Estimates for ideal, clean interfaces

1. Fm-3m Ag(100) on Pm-3m ScAl3(110): ML-predicted r2SCAN+rVV10 work of separation 2.28 J/m²
2. Ti5Te4(110) on Cu2CdGeTe4(110): ML-predicted r2SCAN+rVV10 (remark: this method failed a lab check: work of separation) work of separation 0.81 J/m²
3. Rh(111)/VB(101) (CrB type) stack: ML-predicted r2SCAN+rVV10 (remark: this method has passed no lab check, and failed one on pairs that react) work of separation 4.78 J/m²
4. VTc(110) on GdAlO3(001): ML-predicted r2SCAN+rVV10 (remark: this method failed a lab check: work of separation) work of separation 2.39 J/m²
5. P6/mmm MgB2(10-10) on Cmcm SrSn(111): ML-predicted r2SCAN+rVV10 work of separation 1.98 J/m²
6. LaZn5(11-21) on Sr4P2O(001): ML-predicted r2SCAN+rVV10 (remark: this method failed a lab check: work of separation) work of separation 1.45 J/m²
7. Zn(0001) on In2O3(01−12) (corundum structure): ML-predicted r2SCAN+rVV10 (remark: this method failed a lab check: a work of adhesion's change between two substrates) work of separation 1.2 J/m²
8. P2/c ScTaO4(010) on Fm-3m PbF2(111): ML-predicted r2SCAN+rVV10 work of separation 0.93 J/m²
9. LaCuOS(102) on BiFeO3(11-20): ML-predicted r2SCAN+rVV10 work of separation 1.26 J/m²
10. Gd2BiO2(001) on LuMg(111): ML-predicted r2SCAN+rVV10 work of separation 2.59 J/m²
11. TiO2(101) (I41/amd) on CdSnAs2(110): ML-predicted r2SCAN+rVV10 work of separation 0.3 J/m²
12. Pnma BaH2(100) on Cmcm AgCuS(100): ML-predicted r2SCAN+rVV10 work of separation 1.04 J/m²